Learned estimates of DFT results for real and hypothetical materials:

[ML-RPBE] Ba₂InB₂Ir₂ (160) surface (Pmc2₁): E_ads of CO (RPBE) = -1.62 eV